A fitted model's guesses (not simulated directly):

crystal & space group & functional & static refractive index n(0) \\
\hline
C10H10Cl2P6O & P-1 & ML-r2SCAN+rVV10 shifted to the HSE06 gap & 1.94 \\